Output of a DFT surrogate for known or invented materials (not simulated directly).

Q: What does ML-r2SCAN with HSE06's shift give for amorphous Sn46Ba38Si16 oxide (remark: a learned potential made the glass; this method failed a lab check)?
A: The predicted Tauc band gap is 3.42 eV.

Task: estimate the ML-r2SCAN with HSE06's shift result for amorphous Te48Nb40As9La3 oxide (remark: a learned potential made the glass; this method failed a lab check).
Answer: predicted Tauc band gap 3.72 eV